Estimates, from a fitted model

# ML-estimated high-frequency dielectric constant; ML-estimated band gap [eV]
ZrFe3S5, 12, 0.60
TiZr4Br8, 7.3, 0.80
RbFeCu2Pb2O8, 5.8, 1.34
Pb3MnNb2O9, 6.0, 2.36
Ba2Ge5Se3S6, 6.1, 2.43
Gd2Cu2O5 [P42/m], 5.1, 2.00
Ta2VS5, 22, 0.16
K2Co3S4, 5.4, 1.08
Ba2CuBr4Cl2, 3.5, 2.24
Ca4TiSb4, 11, 0.64
Fe0.46Mn0.54S, 8, 1.60
Mg2SiS4, 4.7, 4.27
CuO3Sn [Pm-3m], 4.9, 2.42
Cr0.2W0.8O3 [Pnma], 5.4, 2.49
CoBr1.292Te1.938, 11, 0.91
Fe2W3O8 [P63mc], 5.7, 1.13